Estimated by a model fitted to DFT

At the ML-predicted HSE06 level, a complex of substitutional boron on the hafnium sublattice and silicon replacing a hafnium atom in baddeleyite-type HfO2 shows a complex binding energy, B_Hf(-1) + Si_Hf(-2) → B_Hf–Si_Hf(-3) of 0.52 eV.